Machine-learning estimates, not calculations

crystal	functional	remark	ideal work of separation [J/m²]
Immm Ti3B4(001) on P4/mmm NbIr(110)	surrogate r2SCAN+rVV10	-	4.16
P63/mmc Ru(10-10) on I4/mcm RbN3(101)	surrogate r2SCAN+rVV10	this method failed a lab check: work of separation	0.78
HfW2(110)/LiPb(11-20) stack	surrogate r2SCAN+rVV10	-	2.41
Tc(0001)/YB6(110) stack	surrogate r2SCAN+rVV10	-	3.74
MgCu2(110)/MgTa2O6(101) stack	surrogate r2SCAN+rVV10	this method failed a lab check: work of separation	1.04
ZrTe2(0001)/Ir2P(111) stack	surrogate r2SCAN+rVV10	-	1.53
Al(111) on N-ended TaN(0001) (tungsten carbide structure)	surrogate r2SCAN+rVV10	this method has passed no lab check, and failed one on pairs that react	4.31
Pb(111) in contact with YSi(111)	surrogate r2SCAN+rVV10	this method has passed no lab check, and failed one on pairs that react	1.17
Ti3AlN(100)/MgAl2C2(0001) stack	surrogate r2SCAN+rVV10	this method failed a lab check: work of separation	2.15
Ta3Al2C(110)/Na(110) stack	surrogate r2SCAN+rVV10	-	1.37
FeNi3(100)/Au(100) stack	surrogate r2SCAN+rVV10	-	3.42
HfH2(112)/Nb2Se(100) stack	surrogate r2SCAN+rVV10	-	1.9
LuPO4(110)/trigonal GeO2(10-10) stack	surrogate r2SCAN+rVV10	-	1.42
ScPd3(100)/NiB(010) stack	surrogate r2SCAN+rVV10	-	3.33
CuAu(110)/MgI2(01-11) stack	surrogate r2SCAN+rVV10	this method failed a lab check: work of separation	0.64
P63/mmc Os(0001) on Pnma TlAgTe(100)	surrogate r2SCAN+rVV10	this method failed a lab check: work of separation	1.59
Y2BiO2(001)/HgF2(100) stack	surrogate r2SCAN+rVV10	this method failed a lab check: work of separation	3.88
WC(10-10)/AlAs(110) stack	surrogate r2SCAN+rVV10	this method failed a lab check: work of separation	1.93
MgO(100)/ZnIn2Se4(100) stack	surrogate r2SCAN+rVV10	-	0.19
Mo2N(100)/CoGe2(201) stack	surrogate r2SCAN+rVV10	-	2.74
HoRh(100)/LiRhO2(10-14) stack	surrogate r2SCAN+rVV10	this method failed a lab check: work of separation	3.46
Ag(111)/Bi2Sn2O7(110) stack	surrogate r2SCAN+rVV10	this method failed a lab check: work of separation	0.59
HgF2(110)/DyCl3(010) stack	surrogate r2SCAN+rVV10	-	0.29
Sc(0001) in contact with B-terminated AlB2(0001)	surrogate r2SCAN+rVV10	this method has passed no lab check, and failed one on pairs that react	5.02
Pm-3n W(100) on Pnma Ni2Si(001)	surrogate r2SCAN+rVV10	-	5.12
Ni(111) in contact with Sc-terminated ScB2(11−21)	surrogate r2SCAN+rVV10	this method has passed no lab check, and failed one on pairs that react	3.1
Cu6Sn5(100)/TaSb2(10-1) stack	surrogate r2SCAN+rVV10	-	1.35
La(111) in contact with ThO2(111)	surrogate r2SCAN+rVV10	this method failed a lab check: a work of adhesion's change between two substrates	1.12
VTc(100)/MoN(10-11) stack	surrogate r2SCAN+rVV10	-	5.13
Hf2S(0001)/Ni3Si(111) stack	surrogate r2SCAN+rVV10	-	4.68
P4/mmm MnPd(110) on P63/mmc Lu(0001)	surrogate r2SCAN+rVV10	-	3.35
LaCd(100)/CaS(100) stack	surrogate r2SCAN+rVV10	this method failed a lab check: work of separation	1.23